ML-HSE06 + spin-orbit coupling predicts that In0.6875Ga0.3125As0.8125Sb0.1875/In0.625Al0.1875Ga0.1875As0.4375Sb0.5625 on GaSb(110) (remark: this method failed a lab check) has a band offset VBM(In0.6875Ga0.3125As0.8125Sb0.1875) − VBM(In0.625Al0.1875Ga0.1875As0.4375Sb0.5625) of -0.16 eV. ML-HSE06 + spin-orbit coupling predicts that Al0.1875Ga0.8125As0.125Sb0.875/InAs on GaSb(001) (remark: this method failed a lab check) has a band offset VBM(Al0.1875Ga0.8125As0.125Sb0.875) − VBM(InAs) of 0.47 eV. ML-HSE06 + spin-orbit coupling predicts that InP0.9375Sb0.0625/Hg0.25Mg0.75Se on Hg0.25Mg0.75Se(001) (remark: this method failed a lab check) has a band offset VBM(InP0.9375Sb0.0625) − VBM(Hg0.25Mg0.75Se) of 0.90 eV. ML-HSE06 + spin-orbit coupling predicts that In0.1875Al0.8125As/In0.125Al0.5625Ga0.3125As0.375Sb0.625 on InP(001) (remark: this method failed a lab check) has a band offset VBM(In0.1875Al0.8125As) − VBM(In0.125Al0.5625Ga0.3125As0.375Sb0.625) of -0.71 eV. ML-HSE06 + spin-orbit coupling gives In0.375Al0.625P/In0.4375Ga0.5625As on GaAs0.3125Sb0.6875(001) (remark: this method failed a lab check) a band offset VBM(In0.375Al0.625P) − VBM(In0.4375Ga0.5625As) of -0.54 eV. ML-HSE06 + spin-orbit coupling predicts that MgS0.4375Se0.5625/In0.25Al0.75As on In0.875Al0.125As(001) (remark: this method failed a lab check) has a band offset VBM(MgS0.4375Se0.5625) − VBM(In0.25Al0.75As) of -1.71 eV. ML-HSE06 + spin-orbit coupling gives AlAs0.4375P0.5625/In0.0625Al0.9375As on In0.125Ga0.875As(001) (remark: this method failed a lab check) a band offset VBM(AlAs0.4375P0.5625) − VBM(In0.0625Al0.9375As) of -0.19 eV. ML-HSE06 + spin-orbit coupling gives the In0.1875Ga0.8125P–germanium heterointerface, strained to GaAs (001) (remark: this method failed a lab check) a band offset VBM(In0.1875Ga0.8125P) − VBM(Ge) of -0.90 eV. ML-HSE06 + spin-orbit coupling gives the ZnSe0.8125Te0.1875–AlAs0.6875P0.3125 heterointerface, strained to InP (001) (remark: this method failed a lab check) a band offset VBM(ZnSe0.8125Te0.1875) − VBM(AlAs0.6875P0.3125) of -0.13 eV. ML-HSE06 + spin-orbit coupling gives the In0.1875Ga0.8125As0.625Sb0.375–In0.8125Al0.1875As heterointerface, strained to InP (001) (remark: this method failed a lab check) a band offset VBM(In0.1875Ga0.8125As0.625Sb0.375) − VBM(In0.8125Al0.1875As) of 0.38 eV. ML-HSE06 + spin-orbit coupling predicts that GaAs0.1875Sb0.8125/InAs0.1875P0.8125 on ZnSe(001) (remark: this method failed a lab check) has a band offset VBM(GaAs0.1875Sb0.8125) − VBM(InAs0.1875P0.8125) of 1.09 eV. ML-HSE06 + spin-orbit coupling predicts that In0.25Ga0.75As0.625Sb0.375/GaAs0.0625Sb0.9375 on GaSb(110) (remark: this method failed a lab check) has a band offset VBM(In0.25Ga0.75As0.625Sb0.375) − VBM(GaAs0.0625Sb0.9375) of -0.18 eV. ML-HSE06 + spin-orbit coupling predicts that the AlAs0.3125Sb0.6875–In0.75Ga0.25As0.5P0.5 heterointerface, strained to InP (001) (remark: this method failed a lab check) has a band offset VBM(AlAs0.3125Sb0.6875) − VBM(In0.75Ga0.25As0.5P0.5) of 0.39 eV. ML-HSE06 + spin-orbit coupling gives the In0.1875Al0.625Ga0.1875N–Al0.25Ga0.75N heterointerface, strained to GaN (0001) (remark: this method failed a lab check) a band offset VBM(In0.1875Al0.625Ga0.1875N) − VBM(Al0.25Ga0.75N) of -0.04 eV. ML-HSE06 + spin-orbit coupling gives the In0.375Ga0.625As0.4375Sb0.5625–gallium antimonide heterointerface, strained to GaSb (001) (remark: this method failed a lab check) a band offset VBM(In0.375Ga0.625As0.4375Sb0.5625) − VBM(GaSb) of -0.17 eV. ML-HSE06 + spin-orbit coupling predicts that Al0.625Ga0.375Sb/In0.25Al0.3125Ga0.4375Sb on GaSb(001) (remark: this method failed a lab check) has a band offset VBM(Al0.625Ga0.375Sb) − VBM(In0.25Al0.3125Ga0.4375Sb) of -0.22 eV. ML-HSE06 + spin-orbit coupling predicts that the In0.1875Ga0.8125As0.25Sb0.75–Zn0.125Mg0.875S0.375Te0.625 heterointerface, strained to GaSb (001) (remark: this method failed a lab check) has a band offset VBM(In0.1875Ga0.8125As0.25Sb0.75) − VBM(Zn0.125Mg0.875S0.375Te0.625) of 1.41 eV. ML-HSE06 + spin-orbit coupling predicts that the In0.4375Ga0.5625As–In0.9375Ga0.0625P heterointerface, strained to AlAs (001) (remark: this method failed a lab check) has a band offset VBM(In0.4375Ga0.5625As) − VBM(In0.9375Ga0.0625P) of 0.47 eV. ML-HSE06 + spin-orbit coupling gives Cd0.75Mg0.25S0.875Se0.125/In0.3125Al0.6875As on InP(001) (remark: this method failed a lab check) a band offset VBM(Cd0.75Mg0.25S0.875Se0.125) − VBM(In0.3125Al0.6875As) of -1.27 eV. ML-HSE06 + spin-orbit coupling gives Hg0.6875Mg0.3125Te/Cd0.25Mg0.75Te on CdTe(001) (remark: this method failed a lab check) a band offset VBM(Hg0.6875Mg0.3125Te) − VBM(Cd0.25Mg0.75Te) of 0.64 eV. ML-HSE06 + spin-orbit coupling predicts that the InAs0.3125P0.6875–In0.0625Al0.9375P0.0625Sb0.9375 heterointerface, strained to InP (001) (remark: this method failed a lab check) has a band offset VBM(InAs0.3125P0.6875) − VBM(In0.0625Al0.9375P0.0625Sb0.9375) of -0.70 eV. ML-HSE06 + spin-orbit coupling gives the Al0.1875Ga0.8125As–GaAs0.9375Sb0.0625 heterointerface, strained to In0.25Ga0.75As (001) (remark: this method failed a lab check) a band offset VBM(Al0.1875Ga0.8125As) − VBM(GaAs0.9375Sb0.0625) of -0.17 eV. ML-HSE06 + spin-orbit coupling gives the Si0.28125Ge0.71875–Si0.1875Ge0.8125 heterointerface, strained to Si0.75Ge0.25 (001) (remark: this method failed a lab check) a band offset VBM(Si0.28125Ge0.71875) − VBM(Si0.1875Ge0.8125) of -0.10 eV. ML-HSE06 + spin-orbit coupling gives the aluminum antimonide–In0.625Al0.375As0.625Sb0.375 heterointerface, strained to In0.625Al0.375As (001) (remark: this method failed a lab check) a band offset VBM(AlSb) − VBM(In0.625Al0.375As0.625Sb0.375) of 0.09 eV.